These notes report only estimates from a machine-learned model of what the named methods would give, not calculations or measurements. Some random noise has been added.

Question: For the Nb interstitial attached to a vacant site bordered by three C in substitutional positions in Ge, what is the attachment energy (one extra neutral interstitial joining a neutral cluster, positive if bound) in ML-predicted HSE06? Answer: about 5.6 eV.
For substitutional Be on the Hf site in the first coordination shell of Au occupying one Hf site in HfSiO4 (I41/amd) (remark: all defects neutral), the ML-predicted HSE06 defect-defect binding energy is about 0.7 eV.
The predicted separation energy per unit area (after relaxation, impurity kept on the side that minimizes the energy) for the Co(0001)/rock salt-type TaN(110) stack with Zr at 5.5 atoms per nm² between the layers (remark: not checked against measurements), using ML-predicted r2SCAN, is 4.01 J/m2.
The pair stabilization energy (energy saved by combining two neutral defects into a neutral complex) for the Mo_Ge substitutional defect and a single Mg atom replacing Ge side by side in Ge, according to ML-predicted HSE06, is about 0.90 eV.
Checked the ML-predicted HSE06 pair dissociation energy (energy needed to split the neutral pair into isolated neutral defects) for the Nb-on-Mg substitution adjacent to the Bi-on-O substitution in MgO and got 5.7 eV.
The entry for one Ag atom in an interstitial position with an interstitial vanadium atom as its nearest neighbour in SiGe, ordered as zinc blende (the real alloy is random) records the ML-predicted HSE06 defect binding energy (pair and separate parts all uncharged, positive means bound) as 0.97 eV.
Result for the first-neighbour pair formed by Te on the O sublattice and substitutional Sr on the Ti site in TiO2 (I41/amd), ML-predicted HSE06 level, complex binding energy (sum of the two neutral formation energies minus that of the neutral pair): 1.9 eV.
Method: ML-predicted r2SCAN; property: film-substrate work of separation (including relaxation, with the impurity remaining on the surface where it is more stable); structure: Cr(110) in contact with niobium monoxide-type NbO(110) across an interface containing H at 0.83 monolayer coverage (remark: not checked against measurements); value: 2.5 J/m2.
Result for an interstitial Pd atom sitting between the HfGe film and the Si(001) surface (remark: an idealized interface), ML-predicted r2SCAN level, segregation energy (energy change on moving the dopant from inside the semiconductor to its most stable interface site): about -1.8 eV.
ML-predicted r2SCAN+rVV10 | the TiN(001)/Si-ended A15-type V3Si(111) boundary decorated with 7.9 atoms of Mn per square nanometre (remark: this method has passed no lab check, and failed one on pairs that react) | relaxed interfacial work of separation | about 3.0 J/m²
Our ML-predicted HSE06 estimate of the defect-pair binding energy (all species neutral, positive for attraction) for S at a site normally held by Ge as a nearest neighbour of S substituting for Si in SiGe, ordered as zinc blende (the real alloy is random) is 2.4 eV.
Density functional theory with ML-predicted HSE06 puts the defect-defect binding energy for As on the Ge sublattice as a nearest neighbour of substitutional vanadium in Ge (remark: all defects neutral) at about 0.5 eV.
For a system consisting of interstitial Zr at the buried interface of CoSi2-covered Ge(110) (remark: an idealized interface), the ML-predicted r2SCAN segregation energy per dopant atom is -3.5 eV.
With the ML-predicted r2SCAN functional, the segregation energy (minimum dopant energy over interface sites minus its energy within the semiconductor) for As substituting for Si at an interface site in the Cu/Si(110) stack (remark: an idealized interface) works out to -0.3 eV.
We consider Pt(111) deposited over 1.0e15 atoms/cm² of O on SnO2(101) (rutile structure) (remark: not checked against measurements), for which the ML-predicted r2SCAN work of separation is 0.8 J/m2.
Entry for the Ag(001)/C40-type TaSi2(0001) boundary decorated with 1.08 ML of Zr (remark: not checked against measurements): ML-predicted r2SCAN relaxed adhesion energy (work per area to split the interface, minimized over which surface keeps the impurity) = 2.5 J/m2.
